Machine-learning estimates for real and hypothetical materials:

Task: estimate the ML-DFT-r2SCAN result for the tetragonal Bi8SiF6 (1 1 0) surface (space group I4mm).
Answer: VBM depth below vacuum 4.66 eV

Task: estimate the ML-r2SCAN+rVV10 with HSE06 band edges result for P42/mnm GeO2(110) on I-42d CuPN2(110).
Answer: barrier height for holes going from the film to the substrate -2.30 eV

Q: What does ML-DFT-r2SCAN give for hexagonal Na2Ba2O3 (space group P63/mmc)?
A: The electronic contribution to the dielectric constant from r2SCAN is 3.61.

Task: estimate the ML-r2SCAN with HSE06 band edges result for a film of LaCu2 on AlGaAs2 (110) (remark: this method failed a lab check).
Answer: n-type barrier height 0.78 eV